Machine-learning estimates, not calculations

We ran ML-r²SCAN+rVV10 on the Fm-3m Ni(111)/I-42d ZnSnSb<sub>2</sub>(110) interface (remark: this method failed a lab check: work of separation) and found that its work of separation is 2.11 J/m².

We ran ML-r²SCAN+rVV10 on the P2<sub>1</sub>/m MoTe<sub>2</sub>(001)/I4/mmm NbGa<sub>3</sub>(101) interface and found that its work of separation is 0.95 J/m².

We ran ML-r²SCAN+rVV10 on Fm-3m YH2(111) on Pm-3m ScRh3(111) and found that its work of separation is 2.52 J/m².

We ran ML-r²SCAN+rVV10 on the Pm-3m HoTl(100)/Pm-3m SrTl(100) interface and found that its work of separation is 1.93 J/m².

When the Im-3m Mo(100)/Cmcm TaB(001) interface is calculated with ML-r²SCAN+rVV10, the work of separation is 5.69 J/m².

When the P6<sub>3</sub>/mmc Dy(0001)/Fm-3m CoSi<sub>2</sub>(111) interface is calculated with ML-r²SCAN+rVV10, the work of separation is 3.89 J/m².

We ran ML-r²SCAN+rVV10 on the R-3m KLaS<sub>2</sub>(10-14)/Fd-3m Si(100) interface and found that its work of separation is 0.82 J/m².

When the P4/mmm Ba<sub>2</sub>Nb<sub>5</sub>O<sub>9</sub>(001)/I-4 ZnIn<sub>2</sub>Te<sub>4</sub>(100) interface is calculated with ML-r²SCAN+rVV10 (remark: this method failed a lab check: work of separation), the work of separation is 0.93 J/m².

We ran ML-r²SCAN+rVV10 on the I4/mcm Ta<sub>5</sub>Si<sub>3</sub>(101)/Fm-3m Cu(100) interface and found that its work of separation is 3.48 J/m².

When the Fd-3m Ge(110)/R-3m Ba<sub>3</sub>V<sub>2</sub>O<sub>8</sub>(01-12) interface is calculated with ML-r²SCAN+rVV10, the work of separation is 0.77 J/m².

When the P3<sub>1</sub>21 BeF<sub>2</sub>(10-10)/Fm-3m SrCl<sub>2</sub>(110) interface is calculated with ML-r²SCAN+rVV10, the work of separation is 0.69 J/m².

We ran ML-r²SCAN+rVV10 on the Pnma Ru<sub>2</sub>Si(001)/Fd-3m HfW<sub>2</sub>(100) interface and found that its work of separation is 5.37 J/m².